Surrogate-model predictions (not simulated directly)

Task: estimate the ML-r2SCAN+rVV10 result for a (0 1 0)-oriented orthorhombic CsAgCrS$_{3}$ surface (Cmcm).
Answer: isotropic surface stress f (tensile positive) 0.1 N/m